Approximate values from a learned model for possibly hypothetical materials (not simulated directly):

- Mo2HfN (P63/mmc): ML-r²SCAN −ε′/ε″ (633 nm) 0.03
- tetragonal intermetallic SrCd2Ga2 (I4/mmm): ML-r²SCAN −ε′/ε″ (633 nm) 0.05
- BaSrPt2Ga2 (P-3m1): ML-r²SCAN −ε′/ε″ (633 nm) 0.53
- orthorhombic intermetallic NiAuZnAl (Pmmm): ML-r²SCAN −ε′/ε″ (633 nm) 0.17
- orthorhombic intermetallic CuSrAuZn2 (Cmcm): ML-r²SCAN −ε′/ε″ (633 nm) 1.05
- monoclinic intermetallic Au3Bi4 (C2/m): ML-r²SCAN+rVV10 −ε′/ε″ (633 nm) 1.15
- hexagonal intermetallic Y2Mg6Ag3 (P6/mmm): ML-r²SCAN −ε′/ε″ (633 nm) 0.90
- tetragonal Sr4Mg3In4Si8Ag (I-4m2): ML-r²SCAN −ε′/ε″ (633 nm) 0.00
- hexagonal La4Al4Ga15Cu4Ge5 (P-62m): ML-r²SCAN −ε′/ε″ (633 nm) 0.33
- cubic scandium nickel silicide (Sc12Ni6Si) (Im-3): ML-r²SCAN −ε′/ε″ (633 nm) 0.04
- monoclinic Sn10W5S8O12 (Pm): ML-r²SCAN −ε′/ε″ (633 nm) 0.00
- tetragonal intermetallic Hf4Cu3Au (P4_2/m): ML-r²SCAN −ε′/ε″ (633 nm) 0.04
- monoclinic intermetallic LaZn11Ni (C2/m): ML-r²SCAN −ε′/ε″ (633 nm) 0.24
- SrCaNi2 (P4/mmm): ML-r²SCAN −ε′/ε″ (633 nm) 0.30
- monoclinic copper silver antimonide (CuAgSb3) (C2/m): ML-r²SCAN −ε′/ε″ (633 nm) 0.53
- tetragonal intermetallic In12AgBi3 (P4/mmm): ML-r²SCAN −ε′/ε″ (633 nm) 1.34
- orthorhombic Y3Ho2Ge10SbRh6 (Pmm2): ML-r²SCAN −ε′/ε″ (633 nm) 0.00
- tetragonal intermetallic Zn2MoCo9 (P4/mmm): ML-r²SCAN −ε′/ε″ (633 nm) 0.24
- orthorhombic intermetallic BaIrAg2 (Cmcm): ML-r²SCAN+rVV10 −ε′/ε″ (633 nm) 0.04
- rhombohedral calcium platinum antimonide (Ca3Pt8Sb) (R3m): ML-r²SCAN −ε′/ε″ (633 nm) 0.04
- rhombohedral Mn23AlBi2Pd9W6 (R3): ML-r²SCAN −ε′/ε″ (633 nm) 0.02
- Sc2Zn3 (Fdd2): ML-r²SCAN −ε′/ε″ (633 nm) 0.53
- hexagonal magnesium iridium silicide (MgIr4Si6) (P-6m2): ML-r²SCAN −ε′/ε″ (633 nm) 0.02
- La2Al16CuNi2Au6 (Pmmn): ML-r²SCAN −ε′/ε″ (633 nm) 0.02
- hexagonal intermetallic BaCaCu4In2 (P-6m2): ML-r²SCAN −ε′/ε″ (633 nm) 0.83
- Hf2Ta (C2/m): ML-r²SCAN −ε′/ε″ (633 nm) 0.19
- Ca4Pd3Ga (P-421m): ML-r²SCAN −ε′/ε″ (633 nm) 0.76
- Y3Co3Si7 (Amm2): ML-r²SCAN −ε′/ε″ (633 nm) 0.00
- cubic intermetallic MgPdAuAl (F-43m): ML-r²SCAN −ε′/ε″ (633 nm) 2.26
- Ir3V8Al (P3m1): ML-r²SCAN −ε′/ε″ (633 nm) 0.00
- tetragonal intermetallic Ga13Pd15Rh12 (I4/m): ML-r²SCAN −ε′/ε″ (633 nm) 0.22
- Pd12ZnCu3 (R-3m): ML-r²SCAN −ε′/ε″ (633 nm) 0.73